A machine-learned model estimated all of the following values to approximate the stated functional; they are not calculations or measurements. Some random noise has been added.

Our ML-predicted HSE06 estimate of the binding energy (drop in energy from two distant neutral defects to one neutral pair) for Se on the O sublattice and a vacant O site in adjacent positions in the zircon, ZrSiO4 lattice is about 1.0 eV.
The ML-predicted HSE06 number for the binding energy of the first-neighbour pair formed by one Co atom in place of a host Zn atom and a vacancy on the Zn sublattice in ZnO (remark: all defects neutral) is 3.06 eV.
ML-predicted HSE06 predicts the binding energy (separated minus paired, all defects neutral) for the first-neighbour pair formed by one Br atom in place of a host Se atom and a single Li atom replacing Mo in monolayer MoSe2 to be 2.05 eV.
The table lists the ML-predicted HSE06 association energy (energy released on pairing, with all species neutral) for interstitial Zr in the first coordination shell of an interstitial vanadium atom in bulk 2H-WSe2 as 1.8 eV.
The value we adopt for the ML-predicted HSE06 defect binding energy (pair and separate parts all uncharged, positive means bound) of the first-neighbour pair formed by a single vacancy and Br at a site normally held by C in diamond is 11.8 eV.
Modelling Mn at a site normally held by Ga adjacent to a single Si atom replacing As in zinc-blende GaAs with ML-predicted HSE06, one finds that the complex binding energy (sum of the two neutral formation energies minus that of the neutral pair) is 0.0 eV.
What does ML-predicted HSE06 give for the pairwise binding energy of a single Zn vacancy adjacent to Ba at a site normally held by Zn in ZnO (remark: all defects neutral)? 0.64 eV.
[ML-predicted HSE06] The pairwise binding energy for a defect pair in zircon, ZrSiO4 with the Pt-on-Si substitution next to an extra Co atom between lattice sites (remark: all defects neutral) is 5.3 eV.
Turning to Y substituting for Si paired with the Sc interstitial at nearest-neighbour distance in hafnon, HfSiO4 (remark: all defects neutral), the ML-predicted HSE06 binding energy amounts to 7.8 eV.
Modelling one Ta atom in an interstitial position with one Zr atom in place of a host Si atom as its nearest neighbour in 4H-SiC (remark: all defects neutral) with ML-predicted HSE06, one finds that the defect-defect binding energy is 1.1 eV.
Using ML-predicted HSE06, we find that the defect-defect binding energy for a complex of the Co interstitial and the vanadium interstitial at nearest-neighbour separation in litharge-type SnO (remark: all defects neutral) is about 1.1 eV.
In this work, the binding energy for the H_O substitutional defect next to a single Mn atom replacing La in hexagonal La2O3 (remark: all defects neutral) at the ML-predicted HSE06 level is 0.7 eV.
Next is Bi on the O sublattice with interstitial Ru as its nearest neighbour in rutile GeO2, where ML-predicted HSE06 puts the pair stabilization energy (energy saved by combining two neutral defects into a neutral complex) at about 1.5 eV.
When the nearest-neighbour pair of the Si vacancy and Zn substituting for Si in β-Si3N4 is treated with ML-predicted HSE06, the neutral complex binding energy is 3.18 eV.
Here the binding energy (separated minus paired, all defects neutral) for a single Sc adatom and a vacancy left by a missing W atom side by side in monolayer WSe2 is given by ML-predicted HSE06 as 5.84 eV.
At the ML-predicted HSE06 level, the defect binding energy (pair and separate parts all uncharged, positive means bound) for a pair of adjacent defects in 4H-SiC comprising Se on the C sublattice and Bi occupying one Si site is about 0.1 eV.
The ML-predicted HSE06 data give the pair stabilization energy (energy saved by combining two neutral defects into a neutral complex) for substitutional Si on the O site and Y occupying one Sc site in adjacent positions in the Sc2O3 lattice as -0.1 eV.
